Machine-learning estimates, not calculations

One P atom in place of a host Sr atom directly beside P substituting for Sr in tetragonal SrTiO3 was studied in ML-estimated HSE06, where its binding energy for P_Sr(-1) + P_Sr(-1) → P_Sr–P_Sr(-2) equals 1.15 eV.
The Ga_As-Re_Ga complex in zinc-blende GaAs was studied in estimated HSE06, where its binding energy (positive if they attract) (between neutral defects) equals 1.86 eV.
Within ML-predicted HSE06, a nearest-neighbor pair of interstitial Co and Mg in place of one Sc atom in cubic Sc2O3 (space group Ia-3) is found to have a E_B (neutral) of 4.63 eV.
P on N's site next to Ti on Ga's site in wurtzite GaN was studied in surrogate HSE06, where its binding energy (positive if they attract) (P_N(0) + Ti_Ga(+1) → P_N–Ti_Ga(+1)) equals 0.08 eV.
Within ML-predicted HSE06, an interstitial Na atom and Si occupying one B site on neighbouring sites in cubic BN is found to have a binding energy in the neutral charge state of 2.01 eV.
Within ML-estimated HSE06, a single Sb atom replacing Al immediately neighbouring the Nb_Al substitutional defect in θ-Al2O3 is found to have a binding energy of the complex formed via Nb_Al(-1) + Sb_Al(-1) → Nb_Al–Sb_Al(-2) of 0.92 eV.
A nearest-neighbor pair of zirconium in place of one silicon atom and a calcium atom occupying a silicon site in sinoite (Si2N2O) was studied in ML-estimated HSE06, where its binding energy with the Fermi level at the conduction band's bottom equals -1.32 eV.
Within ML-predicted HSE06, a single F atom replacing O adjacent to P occupying one O site in MgO (space group Fm-3m) is found to have a stabilization energy of the pair in F_O(+1) + P_O(+3) → F_O–P_O(+4) of -0.73 eV.
A nearest-neighbor pair of a V_S vacancy and substitutional nitrogen on the sulfur sublattice in molybdenite (MoS2) (space group P63/mmc) was studied in ML-predicted HSE06, where its binding energy (positive if they attract) (Fermi level at the conduction band's bottom) equals -0.1 eV.
Within surrogate HSE06, a Li substitutional on C next to a vanadium substitutional on Si in 4H-SiC is found to have a pair binding energy (positive = bound) for Li_C^{2-} + vanadium_Si^{-} → (Li_C-vanadium_Si)^{3-} of 0.84 eV.
Li substituting for Sn next to Sb in place of one Sn atom in rutile SnO2 (space group P42/mnm) was studied in estimated HSE06, where its binding energy associated with Li_Sn(-3) + Sb_Sn(+1) → Li_Sn–Sb_Sn(-2) equals 1.42 eV.
Within surrogate HSE06, a complex of tellurium replacing a silicon atom and a lithium atom at an interstitial site in silicon is found to have a Fermi-level-dependent binding energy at mid-gap of -0.17 eV.
Within surrogate HSE06, the nearest-neighbour configuration of Se substituting for P and S substituting for P in 3C-GaP is found to have a fixed-charge binding energy (q = +2) of -0.34 eV.
Within estimated HSE06, Be on Ge's site next to a vacancy of Ge in zinc-blende SiGe (space group F-43m) (an ordered alloy) is found to have a charge-neutral pair binding energy of 0.87 eV.
Mn on the Al site beside Mg substituting for Al in wurtzite AlN was studied in ML-estimated HSE06, where its complex binding energy for total charge +1 equals 1.11 eV.
Within ML-estimated HSE06, a Re_Hf substitution next to W on the Hf site in HfZrO4 (space group Pc) (an ordered alloy) is found to have a binding energy (positive if they attract) (Re_Hf(+3) + W_Hf(+2) → Re_Hf–W_Hf(+5)) of -0.42 eV.